Estimates for ideal, clean interfaces

According to estimated r2SCAN+rVV10, Pt2Si(112) (I4/mmm) on a CeO2(111) (Fm-3m) substrate (remark: this method failed a lab check: work of separation) has an ideal work of separation (W_sep) of 1.28 J m-2.

According to estimated r2SCAN+rVV10, a film of Ir(111) on MoN-terminated MoN(11−20) (remark: this method has passed no lab check, and failed one on pairs that react) has a separation work of 4.18 J m-2.

At the estimated r2SCAN+rVV10 level, Cu(100) (Fm-3m) on a PbS(111) (Fm-3m) substrate (remark: this method failed a lab check: work of separation) shows an ideal work of separation (W_sep) of 0.77 J m-2.

According to estimated r2SCAN+rVV10, Ti(10-10) (P63/mmc) on a CoSi(110) (P213) substrate has an ideal work of separation (W_sep) of 4.4 J m-2.

According to estimated r2SCAN+rVV10, La(111) on HfO2(001) (tetragonal zirconia structure) (remark: this method failed a lab check: a work of adhesion's change between two substrates) has a separation work of 1.83 J m-2.

At the estimated r2SCAN+rVV10 level, BaMoO4(001) (I41/a) on a SrZrO3(110) (Pm-3m) substrate shows an ideal work of separation (W_sep) of 1.03 J m-2.

According to estimated r2SCAN+rVV10, a film of CuAu(101) on YAlO3(001) (remark: this method failed a lab check: a work of adhesion's change between two substrates) has a separation work of 1.23 J m-2.

According to estimated r2SCAN+rVV10, Ba(110) on C-ended Ti3AlC(111) (antiperovskite structure) (remark: this method has passed no lab check, and failed one on pairs that react) has a separation work of 2.08 J m-2.

At the estimated r2SCAN+rVV10 level, a film of Ni(001) on Al-terminated Ti2AlC(0001) (remark: this method has passed no lab check, and failed one on pairs that react) shows a separation work of 4.68 J m-2.

At the estimated r2SCAN+rVV10 level, Fm-3m LuS(100) on Fm-3m HfN(100) shows an ideal work of separation (W_sep) of 1.08 J m-2.

According to estimated r2SCAN+rVV10, Pmmn Cu3Ge(001) on P4/mbm RbAlF4(100) (remark: this method failed a lab check: work of separation) has an ideal work of separation (W_sep) of 0.37 J m-2.

According to estimated r2SCAN+rVV10, Ta(110) (Im-3m) on a TmIn3(110) (Pm-3m) substrate has an ideal work of separation (W_sep) of 2.94 J m-2.

According to estimated r2SCAN+rVV10, Fe3Al2Si4(010) (Cmcm) on a CaZn2P2(0001) (P-3m1) substrate (remark: this method failed a lab check: work of separation) has an ideal work of separation (W_sep) of 1.94 J m-2.

According to estimated r2SCAN+rVV10, P-3m1 Ta2C(0001) on P21/m V2O5(001) (remark: this method failed a lab check: work of separation) has an ideal work of separation (W_sep) of 3.47 J m-2.

At the estimated r2SCAN+rVV10 level, Fm-3m Cu(110) on P6/mmm YCu5(0001) shows an ideal work of separation (W_sep) of 3.32 J m-2.

According to estimated r2SCAN+rVV10, I41/amd TiO2(112) on P-43m Cu3TaSe4(110) has an ideal work of separation (W_sep) of 0.43 J m-2.

According to estimated r2SCAN+rVV10, BaNbO3(100) (Pm-3m) on a Ni(100) (Fm-3m) substrate has an ideal work of separation (W_sep) of 2.9 J m-2.

At the estimated r2SCAN+rVV10 level, Immm Sr2PdO3(001) on P63/mmc GaS(0001) shows an ideal work of separation (W_sep) of 0.37 J m-2.

According to estimated r2SCAN+rVV10, P4/mbm Nb3Si2(111) on P63/mmc Sr(0001) has an ideal work of separation (W_sep) of 1.89 J m-2.

At the estimated r2SCAN+rVV10 level, Cr3C2(001) (Pnma) on a NbRu(110) (P4/mmm) substrate shows an ideal work of separation (W_sep) of 5.32 J m-2.

At the estimated r2SCAN+rVV10 level, I41/amd WB(112) on Im-3m Ir3Ge7(100) shows an ideal work of separation (W_sep) of 2.7 J m-2.

According to estimated r2SCAN+rVV10, Fm-3m NaCl(110) on Pnma SrSnO3(001) has an ideal work of separation (W_sep) of 0.98 J m-2.

At the estimated r2SCAN+rVV10 level, F-43m TiNiSn(100) on Pnma Sb2S3(100) shows an ideal work of separation (W_sep) of 1.46 J m-2.

At the estimated r2SCAN+rVV10 level, Zr(10-11) (P63/mmc) on an AuBr(001) (P42/ncm) substrate (remark: this method failed a lab check: work of separation) shows an ideal work of separation (W_sep) of 3.53 J m-2.